Surrogate-model predictions

ML-r2SCAN+rVV10 run on Pnma yttrium scandate (001) deposited on Pnma neodymium gallate (001) finished: work of separation (WoS) = 3.22 J/m²
ML-r2SCAN+rVV10 run on Fd-3m YRh2(111) deposited on P-62m tantalum nitride (10-10) finished: work of separation (WoS) = 4.24 J/m²
ML-r2SCAN+rVV10 run on P63/mmc beryllium(0001) deposited on Pnma YCuS2(100) (remark: this method failed a lab check: work of separation) finished: work of separation (WoS) = 0.97 J/m²
ML-r2SCAN+rVV10 run on P4132 Nb3Al2C(100) deposited on Pa-3 magnesium ditelluride (100) (remark: this method failed a lab check: work of separation) finished: work of separation (WoS) = 1.97 J/m²
ML-r2SCAN+rVV10 run on Pm-3m Ba3SnO(110) deposited on Fd-3m bismuth stannate (110) (remark: this method failed a lab check: work of separation) finished: work of separation (WoS) = 1.2 J/m²
ML-r2SCAN+rVV10 run on Fm-3m lithium oxide (111) deposited on Fd-3m cobalt chromite (110) finished: work of separation (WoS) = 1.14 J/m²
ML-r2SCAN+rVV10 run on Pm-3m ScPt(110) on Fddd InOF(011) (remark: this method failed a lab check: work of separation) finished: work of separation (WoS) = 2.13 J/m²
ML-r2SCAN+rVV10 run on Pnma trinickel boride (010) deposited on P-3m1 discandium carbide (0001) finished: work of separation (WoS) = 4.08 J/m²
ML-r2SCAN+rVV10 run on P6/mmm niobium diboride (10-11) deposited on R-3c magnesium carbonate (10-14) (remark: this method failed a lab check: work of separation) finished: work of separation (WoS) = 0.49 J/m²
ML-r2SCAN+rVV10 run on P-421c tetrapalladium sulfide (001) deposited on Im-3m niobium(110) finished: work of separation (WoS) = 4.39 J/m²
ML-r2SCAN+rVV10 run on Pnma nickel monosilicide (111) deposited on P4/mmm CuAu(001) finished: work of separation (WoS) = 3.62 J/m²
ML-r2SCAN+rVV10 run on Pnma Pt2Ge3(001) deposited on Ibam Ti6Ge5(010) finished: work of separation (WoS) = 2.92 J/m²